Estimates, from a fitted model

For each compound: ML-estimated volume per atom [Å³/atom]; ML-estimated linear thermal expansion coefficient [10⁻⁶/K]
Zn3CrTe3O12 12.6 9.6
Ba6ZrCd6Se14 29 13.6
Zr5P7Pt9 15.8 10.2
CsGdSe2 33 16.2
Cs3TcC4N4O2 23 22.3
Cr2PtN 11.4 9.8
BiC1.4Si0.6ON9H6S 12.1 23.7
NaEu3SiCl3O4 19.0 16.9
C8H2I4Na2O6Pb 19.4 24.8
Sb0.5P0.5SiSe3 25 14.5
Fe2P2GaO 13.3 10.7
CdHg2MoO6 14.7 12.6
DyZnSbO 19.5 13.7
Y2InCuSe5 25 11.5
Na3Al2B3O9 11.5 14.6
Zn3Ge2Pt2 15.8 14.5